A fitted model's guesses for known or invented materials:

* Zn0.375Cd0.625Se/CdS on Zn0.375Cd0.625Se(001): ML-HSE06 with spin–orbit coupling (remark: this method failed a lab check) hole barrier from the first layer into the second 0.52 eV
* Fr2MgBiH3 [P-1]: ML-r²SCAN+rVV10 bulk modulus 11.3 GPa
* Ce2Te4O11 [C2/c]: ML-r²SCAN+U hole mass 44 m_e
* a-SiO2/(Ac,Nb)Ox/a-HfO2 (Ac:Nb = 75:25 in the interlayer): ML-r2SCAN (remark: a learned potential made the glass; this method failed a lab check; the HfO2 is largely crystalline) threshold shift -0.502 V
* ZnSe/InP on Ge(110): ML-HSE06 with spin–orbit coupling (remark: this method failed a lab check) electron barrier from the first layer into the second -0.25 eV
* glassy Ge11As10Sb14Te65: ML-r²SCAN with HSE06's shift (remark: a learned potential made the glass; this method failed a lab check) estimated Tauc gap 0.59 eV
* β-Al0.5In0.25Ga1.25O3–β-AlGaO3 heterointerface grown on β-Al0.75Ga1.25O3(001): an ML model of a dielectric-dependent hybrid with spin–orbit coupling (remark: this method failed a lab check) electron barrier from the first layer into the second 0.80 eV
* Sr2CuO2Br [R-3m], interstitial H: ML-r²SCAN with HSE06 band edges (remark: further charges may be stable) transition level above valence band (+1/0) 2.23 eV
* glassy Ge50Sb34Se16: ML-r²SCAN+D3 (remark: a learned potential made the glass) formation energy -0.01 eV/atom
* WCoSi [Ama2], (010) surface: ML-r2SCAN work function 4.67 eV
* Ni3Sb on ZnO(000-1): ML-r²SCAN with HSE06 band edges (remark: this method failed a lab check) electron barrier 0.24 eV
* Sr6Hf3Sn2B6PbO26 [P-1]: ML-r²SCAN+rVV10 estimated band gap 4.31 eV
* glassy 50HfO2·38.9PbO·11.1Al2O3: ML-r2SCAN (remark: a learned potential made the glass) static dielectric constant 18.5
* CuSnP2 [I-42d], copper–tin anti-site defect pair, charge: 0: ML-r2SCAN energy to exchange two nearby atoms 1.07 eV
* Li12Al4SbAs7 [I-42d]: ML-r2SCAN electronic permittivity by r2SCAN 7.88
* KCdInP2 [P-4m2]: ML-r2SCAN shear modulus 22.4 GPa